Estimated by a model fitted to DFT

Crystal  Method  Work of interfacial separation [J/m^2]
cubic iridium(100) on a hexagonal zirconium(0001) substrate  ML-estimated r2SCAN+rVV10  6.78
Cmc21 HfGeTe4(010) on P-4m2 InGaP2(112) [zincblende (110)]  ML-estimated r2SCAN+rVV10  0.33
hexagonal aluminum diboride (10-11) on a cubic silver(111) substrate  ML-estimated r2SCAN+rVV10  1.78
Cmcm NbB(001) on P6/mmm LaGa2(0001)  ML-estimated r2SCAN+rVV10  3.02